Within ML-DD-RSH-CAM, Se on N's site in SrCN2 in R-3m (remark: further charges may be stable) is found to have an E(1+/0) - E_VBM of 3.6 eV. Within ML-HSE06, Ni_Sc in Sc₃GaO₆ in R3̄, #148 (remark: further charges may be stable) is found to have an E(1+/0) - E_VBM of 1.0 eV. Within ML-DD-RSH-CAM, Si_Mg in Mg₃Al₄In₂Si₃As₁₂ in P4₂/nnm, #134 (remark: further charges may be stable) is found to have an E(1+/0) - E_VBM of 1.3 eV. Interstitial Ca in Ca2Y2O5 in Cmcm was studied in ML-HSE06 (remark: further charges may be stable), where its E(1+/0) - E_VBM equals 5.1 eV. Within ML-HSE06, S on O's site in Pr2(HPO3)3·H2O in P21/c (remark: further charges may be stable; 4f levels left out) is found to have an E(1+/0) - E_VBM of 1.5 eV. Hᵢ in LaCuSe₂ in P2₁/c, #14 was studied in ML-r2SCAN with HSE06 band edges (remark: further charges may be stable), where its E(1+/0) - E_VBM equals 0.7 eV. Ga_Mg in Mg₂V₂O₇ in P2₁/c, #14 was studied in ML-r2SCAN with HSE06 band edges (remark: further charges may be stable), where its E(1+/0) - E_VBM equals 3.6 eV. Y_Te in Y₂TeO₆ in P321, #150 was studied in ML-DD-RSH-CAM (remark: further charges may be stable), where its E(1+/0) - E_VBM equals 2.0 eV. As on Sn's site in Mg6Sn7O20 in P-1 was studied in ML-HSE06 (remark: further charges may be stable), where its E(1+/0) - E_VBM equals 3.6 eV. Within ML-HSE06, B_Si in Ca₄Al₂Si₂O₁₁ in C2, #5 (remark: further charges may be stable) is found to have an E(1+/0) - E_VBM of 0.6 eV. Within ML-r2SCAN+rVV10 with HSE06 band edges, Sb on Sn's site in SnSe in Pnma (remark: further charges may be stable) is found to have an E(1+/0) - E_VBM of 1.0 eV. Cl_S in AgCu₂PS₄ in Pmn2₁, #31 was studied in ML-r2SCAN with HSE06 band edges (remark: further charges may be stable), where its E(1+/0) - E_VBM equals 1.0 eV. F_O in LaV₃O₉ in P2₁/m, #11 was studied in ML-HSE06 (remark: further charges may be stable), where its E(1+/0) - E_VBM equals 2.2 eV. Within ML-r2SCAN with HSE06 band edges, F_S in MgS in Fm3̄m, #225 (remark: further charges may be stable) is found to have an E(1+/0) - E_VBM of 3.6 eV. La_Sr in Sr₄Ta₂O₉ in P6₃/m, #176 was studied in ML-r2SCAN with HSE06 band edges (remark: further charges may be stable), where its E(1+/0) - E_VBM equals 5.0 eV. Within ML-r2SCAN+rVV10 with HSE06 band edges, Mn_Cu in Cu₂WS₄ in I4̄2m, #121 (remark: further charges may be stable) is found to have an E(1+/0) - E_VBM of 0.9 eV. A vanadium-on-copper substitution in wurtzite-stannite Cu₂CdSiS₄ was studied in ML-HSE06 (remark: further charges may be stable), where its E(1+/0) - E_VBM equals 1.9 eV. Within ML-DD-RSH-CAM, Ti_Sr in ordered Sr₀.₂Ca₀.₈O in C2/m, #12 (remark: further charges may be stable) is found to have an E(1+/0) - E_VBM of 5.2 eV. Within ML-r2SCAN+rVV10 with HSE06 band edges, V_H in C₄H₆AgP₃ in I4̄2d, #122 (remark: further charges may be stable) is found to have an E(1+/0) - E_VBM of 0.2 eV. Within ML-HSE06, V_O in Ba₄Al₆O₁₃ in R32, #155 (remark: further charges may be stable) is found to have an E(1+/0) - E_VBM of 3.5 eV. O_P in MgP₂ in P4₃2₁2, #96 was studied in ML-DD-RSH-CAM (remark: further charges may be stable), where its E(1+/0) - E_VBM equals 1.2 eV. Within ML-r2SCAN+rVV10 with HSE06 band edges, Sb_Mg in Mg₃Sb₂ in P31m, #157 (remark: further charges may be stable) is found to have an E(1+/0) - E_VBM of 0.6 eV. P_Se in Cu₂HfTe₂Se in C2/m, #12 was studied in ML-HSE06 (remark: further charges may be stable), where its E(1+/0) - E_VBM equals 0.0 eV. Cl on O's site in Cu2WO4 in P-1 was studied in ML-HSE06 (remark: further charges may be stable), where its E(1+/0) - E_VBM equals 1.1 eV. Al_Cu in tetragonal Cu₂S was studied in ML-DD-RSH-CAM (remark: further charges may be stable), where its E(1+/0) - E_VBM equals 1.3 eV. Within ML-r2SCAN with HSE06 band edges, Oᵢ in Y₃AlO₆ in P1̄, #2 (remark: further charges may be stable) is found to have an E(1+/0) - E_VBM of 0.8 eV. F on O's site in LaNbNi3Sb2O12 in Cc was studied in ML-r2SCAN with HSE06 band edges (remark: further charges may be stable), where its E(1+/0) - E_VBM equals 3.3 eV. Hᵢ in TiS₂ in P3̄m1, #164 was studied in ML-HSE06 (remark: further charges may be stable), where its E(1+/0) - E_VBM equals 0.6 eV. Within ML-r2SCAN with HSE06 band edges, Nb_Hf in Hf₃SiO₈ in I4̄2m, #121 (remark: further charges may be stable) is found to have an E(1+/0) - E_VBM of 3.8 eV. Within ML-HSE06, Pᵢ in Mg₅Sn₂Ge₃P₁₀ in P1̄, #2 (remark: further charges may be stable) is found to have an E(1+/0) - E_VBM of 0.9 eV. Within ML-HSE06, In_Cd in Sr₂CdMgS₄ in I4̄2m, #121 (remark: further charges may be stable) is found to have an E(1+/0) - E_VBM of 2.8 eV. Within ML-r2SCAN+rVV10 with HSE06 band edges, Sb_Ge in GeSe₂ in P2₁/c, #14 (remark: further charges may be stable) is found to have an E(1+/0) - E_VBM of 1.1 eV.